# Properties predicted by machine learning for possibly hypothetical materials (not calculations)

With ML-r2SCAN+rVV10, we obtain for the (01-12) face of Ba3GdGaS6 (R-3c, no. 167) (from the bulk band edges) an ionization potential of 4.2 eV.
Calculations on Mg2BeTa6O11 (P3m1) with ML-r²SCAN yield a mean electron effective mass of 1.7 electron masses.
Calculations on RhPb2/Ge(111) with ML-r²SCAN yield an interface energy of 0.3 J/m².
Calculations on the H_i defect in SrZr2AlAg2S7 (I222, no. 23) (in the growth limit that most favours this defect) with ML-r2SCAN+rVV10 with HSE06 band edges (remark: further charges may be stable) yield a formation energy with Fermi level in mid gap of 1.2 eV.
Calculations on Mn5FeCuPd5Pt2 (C2/m, no. 12) with ML-r²SCAN yield a plasma frequency of 3.1 eV.
Calculations on Sc2InO5 (Pnma, no. 62) with ML-HSE06, on the structure from r2SCAN+rVV10 yield an electronic permittivity in HSE06 of 4.8.
With ML-r²SCAN, we obtain for Er2Pt (Pnma, no. 62) a bulk modulus of 82 GPa.
Calculations on amorphous La0.84Nb0.16O1.66 with ML-r2SCAN+rVV10 (remark: a learned potential made the glass) yield a density of 6.1 g/cm³.